Surrogate-model predictions

| Crystal | Method | Remark | Work of separation [J/m²] |
|---|---|---|---|
| CaO(100) on an AlN(10-10) substrate | ML-estimated r2SCAN+rVV10 | - | 1.38 |
| InGaAs$_2$(001) [zincblende (100)] on an OsP$_2$(101) substrate | ML-estimated r2SCAN+rVV10 | - | 1.7 |
| Ti$_3$Se$_4$(10-10) on a cubic HfO$_2$(110) substrate | ML-estimated r2SCAN+rVV10 | this method failed a lab check: work of separation | 1.81 |
| YAlO$_3$(100) on an InSe(0001) (P-6m2) substrate | ML-estimated r2SCAN+rVV10 | - | 0.33 |
| Mo(111) on a SrUO$_4$(01-12) substrate | ML-estimated r2SCAN+rVV10 | this method failed a lab check: work of separation | 2.27 |
| ZnTe(110) on a FeSi(110) substrate | ML-estimated r2SCAN+rVV10 | - | 1.64 |
| Ti$_2$C(100) on a CsAu(100) substrate | ML-estimated r2SCAN+rVV10 | this method failed a lab check: work of separation | 1.6 |
| R-3 CaSnO3(10-14) on Pnma PrScO3(100) | ML-estimated r2SCAN+rVV10 | - | 2.17 |
| Co$_2$MnAl(111) on a BAs(111)A substrate | ML-estimated r2SCAN+rVV10 | this method failed a lab check: work of separation | 3.75 |
| P63/mmc La(0001) on Pnma SrV2O6(001) | ML-estimated r2SCAN+rVV10 | this method failed a lab check: work of separation | 2.18 |
| TiN(100) on a MnO$_2$(110) substrate | ML-estimated r2SCAN+rVV10 | this method failed a lab check: work of separation | 2.64 |
| Ti$_2$GaN(0001) on a CaI$_2$(0001) substrate | ML-estimated r2SCAN+rVV10 | this method failed a lab check: work of separation | 0.33 |
| InGaSb$_2$(001) [zincblende (100)] on a SnF$_3$(100) substrate | ML-estimated r2SCAN+rVV10 | - | 0.55 |
| RbGeI$_3$(110) on a RbErO$_2$(0001) substrate | ML-estimated r2SCAN+rVV10 | - | 0.26 |
| Mo(111) on a ZrH$_2$(101) substrate | ML-estimated r2SCAN+rVV10 | - | 2.85 |
| Ti$_2$InN(0001) on a TlInSe$_2$(100) substrate | ML-estimated r2SCAN+rVV10 | this method failed a lab check: work of separation | 2.31 |
| Pd$_{20}$Te$_7$(01-12) on an YGe$_3$(010) substrate | ML-estimated r2SCAN+rVV10 | - | 3.07 |
| LiPd(0001) on a SnSb$_2$Te$_4$(0001) substrate | ML-estimated r2SCAN+rVV10 | this method failed a lab check: work of separation | 1.47 |
| NbIr(110) on a MoSi$_2$(101) substrate | ML-estimated r2SCAN+rVV10 | - | 4.84 |
| cubic GeTe(100) on a rhombohedral LaAlO$_3$(11-20) substrate | ML-estimated r2SCAN+rVV10 | - | 0.6 |
| VNi$_3$(001) on a ZnAl$_2$O$_4$(100) substrate | ML-estimated r2SCAN+rVV10 | this method failed a lab check: work of separation | 3.01 |
| Pm-3m TaIr3(100) on F-43m CdTe(110) | ML-estimated r2SCAN+rVV10 | this method failed a lab check: work of separation | 2.4 |
| Nb$_5$B$_6$(010) on a Mo(111) substrate | ML-estimated r2SCAN+rVV10 | - | 4.75 |
| Nb(110) on TiSi2(010) (C54 structure) | ML-estimated r2SCAN+rVV10 | this method has passed no lab check, and failed one on pairs that react | 3.93 |